Estimates, from a fitted model

For each compound: ML-estimated transverse sound speed [km/s]; ML-estimated modulus of rigidity [GPa]; ML-estimated Debye temperature [K]; ML-estimated Young's modulus [GPa]; ML-estimated thermal conductivity λ [W/(m K)]
Mn1.071Ag0.02Cd0.0009Zn0.0081Te: 1.86 19.2 190 48.8 2.0
B4Sb: 5.3 134 711 306 63
Ag2S0.92Se0.08: 1.14 10.3 146 27.5 0.28
Cr3Ge2: 3.03 70 445 170 2.5
ZnTiNi2P2: 3.46 73 432 196 2.9
Zn0.94In0.06: 2.35 38.3 312 105 60
F2: 1.38 3.52 157 8.9 2.3
ErCuC2: 3.18 76 423 186 18
Gd4As3: 2.20 38.2 238 95 2.1
ZnSiSb2: 2.55 33.2 280 83 13
Ti2CTe0.03S0.97: 5.2 125 745 299 26
SeF4: 1.46 7.0 184 17.9 1.3
TeSi2B: 3.14 40.1 344 97 23
Sr0.1Ca0.9Fe2As2: 2.23 27.9 253 73 2.8
Mn3Co2Bi2P4: 2.76 60 326 150 3.0
BaInSeO: 2.02 23.1 199 60 1.9
Na0.968Ca0.04Al0.96Mg0.032Si2O6: 5.1 84 767 203 5.8
Cu0.47Ag0.53InTe2: 1.67 16.6 174 44.7 1.8
MgCu2SnSe4 (space group I-4): 2.06 21.2 238 57 2.8
LiNdO2: 2.97 54 416 136 2.5
TiW2 (space group No. 227): 2.68 101 357 264 50
Al0.85Ga0.15: 2.91 27.6 390 76 150
Sr3FePtO6: 2.98 59 377 151 2.3
Ba0.42Ni4Sb9.63Sn2.37 (space group No. 204): 2.38 41.9 254 106 13